Estimates from a network trained on simulations for known or invented materials

Within ML-r²SCAN+rVV10 with HSE06 band edges, orthorhombic NiSi(001)/orthorhombic CaSc2O4(001) (remark: this method failed a lab check) is found to have an n-SBH of 1.22 eV.
cubic Mo(110) grown on hexagonal WSe2(0001) was studied in ML-r²SCAN+rVV10 (remark: this method failed a lab check), where its work of separation per unit area equals 1.25 J/m².
Cd6Te2Se3S (Cc) was studied in ML-r²SCANh, where its static dielectric constant ε0 equals 9.9.
MnZnNi2Sb4O10 (P1) was studied in ML-r²SCAN+U, where its heat of formation equals -1.45 eV/atom.